Estimates, from a fitted model

For each compound: ML-estimated atomic volume [Å³]; ML-estimated Young's modulus [GPa]; ML-estimated formation energy [eV/atom]; ML-estimated bulk modulus B [GPa]; ML-estimated highest phonon frequency [cm⁻¹]
Al1 Cr3 = 12.56 227 -0.15 145 369
Zr0.85Al0.15Re2 = 16.74 200 -0.33 262 318
Cd1 F12 O4 Sb2 Se2 = 15.11 30.8 -1.94 21.7 940
Y3GeS = 23.6 107 -1.41 78 317
Li6 Mn7 O23 = 11.21 65 -1.54 44.8 841
Na2CuO2 = 12.76 84 -1.35 64 599
K7VN4 = 21.4 35.3 -0.40 34.9 716
Cu4 Fe1 Ga3 O8 = 11.26 147 -1.54 175 726
Nb2P4.95As0.05 (Pnma, No. 62) = 15.77 241 -0.67 154 482
K1 Li1 Nd2 O7 W1 = 13.52 125 -2.96 99 801
As1 Ho1 Pt1 = 19.80 138 -1.27 132 194
Ba1 Cs1 P1 = 38.4 22.5 -0.87 21.0 225
Ce1 I6 Tl3 (Fm-3m, No. 225) = 43.4 17.4 -1.07 14.5 138
H4 N7 S3 Zr5 (P-1, No. 2) = 12.94 123 -1.33 90 2260
Na3 O8 P2 Tb1 = 12.53 90 -2.90 70 1135
RbSrF3 = 20.1 55 -3.67 42.7 324
AlS4Br4 = 29.7 12.1 -0.60 8.9 566
Ba2 F2 Hf1 S3 = 22.6 75 -2.93 52 442
Cl4 Pt1 Rb2 = 31.9 18.2 -1.58 13.4 326
Er4 Ge1 I6 (C2/c, No. 15) = 35.1 34.6 -1.44 24.7 189
H7 O18 P4 Rb4 Ru2 = 13.32 45.1 -1.89 30.8 2465
B2 F1 H9 O1 Si9 (P-1, No. 2) = 14.33 30.5 -0.31 21.1 2071
F6 H12 N3 Tl1 = 9.30 20.8 -1.09 18.0 2790
LiLa3V6W2O26 = 13.43 85 -2.71 85 1005
Cu2 Gd2 In1 = 21.6 79 -0.41 68 181
Ag1 O8 P1 W2 = 12.85 100 -2.01 79 1156
H9S2N3F16 = 10.77 14.1 -1.37 11.7 2627
Sr2PdMoO6 = 12.88 129 -2.37 137 808
Pr3Ta3Ti3TeO20 = 13.07 167 -3.18 135 899
I2 O3 Pd1 Te1 Zn1 = 23.2 35.8 -0.88 29.6 722
PtH7C3ClO = 10.69 18.6 -0.29 15.0 3426
Cd6 S8 Sr1 (R-3, No. 148) = 23.5 58 -0.94 60 308